Estimated by a model fitted to DFT

| Compound | Theory | Interfacial work of separation [J/m²] |
|---|---|---|
| Ra(110) on a TmAu(110) substrate | estimated r2SCAN+rVV10 | 1.31 |